Machine-learning estimates, not calculations

Fm3̄m NdSe(100) on top of F4̄3m CdS(110) by ML-predicted r²SCAN+rVV10 (remark: this method failed a lab check: work of separation) → ideal work of separation (W_sep) 0.9 J/m2
Cmcm YGe₃(001) on top of Pm3̄m LaPd₃(100) by ML-predicted r²SCAN+rVV10 → ideal work of separation (W_sep) 3.3 J/m2
Pm3̄m LaZn(110) on top of Fm3̄m Ag(110) by ML-predicted r²SCAN+rVV10 → ideal work of separation (W_sep) 2.1 J/m2
Im3̄m Li(100) on top of P6₃/mmc Re(101̄1) by ML-predicted r²SCAN+rVV10 → ideal work of separation (W_sep) 2.6 J/m2
Fd3̄m C(111) on top of P3̄m1 La₂O₃(0001) by ML-predicted r²SCAN+rVV10 → ideal work of separation (W_sep) 2.3 J/m2
I4₁md NbP(001) on top of Fm3̄m KBr(110) by ML-predicted r²SCAN+rVV10 (remark: this method failed a lab check: work of separation) → ideal work of separation (W_sep) 0.7 J/m2
Immm Li₂PdO₂(011) on top of P3̄m1 SrMg₂N₂(0001) by ML-predicted r²SCAN+rVV10 → ideal work of separation (W_sep) 0.9 J/m2
Cmc2₁ Ge₂ON₂(100) on top of R3̄ CaPdF₆(112̄0) by ML-predicted r²SCAN+rVV10 → ideal work of separation (W_sep) 1.5 J/m2
P6₃/mmc MnSb(101̄1) on top of Fm3̄m ThO₂(110) by ML-predicted r²SCAN+rVV10 (remark: this method failed a lab check: work of separation) → ideal work of separation (W_sep) 1 J/m2
P6₃/mmc Zn(0001) on top of I4̄2d ZnSnSb₂(110) by ML-predicted r²SCAN+rVV10 (remark: this method failed a lab check: work of separation) → ideal work of separation (W_sep) 0.9 J/m2
R3̄m PtCoO₂(0001) on top of I4/mcm Ta₅Si₃(101) by ML-predicted r²SCAN+rVV10 → ideal work of separation (W_sep) 6.5 J/m2
Pm3̄m NbIr₃(110) on top of P4̄m2 Ga₂AsP(112) [zincblende (110)] by ML-predicted r²SCAN+rVV10 (remark: this method failed a lab check: work of separation) → ideal work of separation (W_sep) 3.7 J/m2